Estimated by a model fitted to DFT

According to ML-predicted HSE06, the Zr interstitial in the 0 charge state in GaSb [F-43m] (zinc-blende) has a migration enthalpy of 1.43 eV. According to surrogate HSE06, the +3 state of interstitially diffusing W in bixbyite Y2O3 has a migration barrier of 2.34 eV. According to estimated r2SCAN, Mo migration by the interstitial mechanism in C [Fd-3m] (diamond-cubic, charge +1) has a diffusion barrier of 3.05 eV. According to surrogate r2SCAN, Cl migration by the interstitial mechanism in SrTiO3 [I4/mcm] (tetragonal, charge +3) has a migration barrier of 1.71 eV. At the ML-estimated HSE06 level, Zn atom at an interstitial site, q = 0 in Cu2O (cuprite) shows an energy barrier for diffusion (excluding formation) of 0.42 eV. At the ML-predicted r2SCAN level, Te_O + V_O complex, q = 0 in monoclinic HfO2 shows a hopping barrier for long-range diffusion of 3.39 eV. According to ML-r2SCAN, the Se_Si–V_Si complex, q = +2 in silicon has a migration enthalpy of 1.98 eV. At the surrogate r2SCAN level, Pd_int^+3 in ZrO2 [P21/c] (monoclinic) shows a diffusion barrier of 3.27 eV.